Estimates from a network trained on simulations for real and hypothetical materials:

At the ML-r2SCAN+rVV10 level, a (121) slab of Cs2DyCl5 (space group Pnma) shows a surface energy of 0.3 J/m2.

At the ML model of a learned potential level, amorphous Sb54Ta26Y20 oxynitride with 18% N shows a density of 5.9 g/cc.

According to ML-r2SCAN+rVV10, La10Si8O3(10-10) [P6/mmm] on SnTe(100) [Fm-3m] (remark: this method failed a lab check) has a W_sep of 1.3 J/m2.

At the ML-r2SCAN level, HfO2 with a NiMg overlayer (remark: a learned potential made the glass; this method failed a lab check) shows an effective metal work function of 3.4 eV.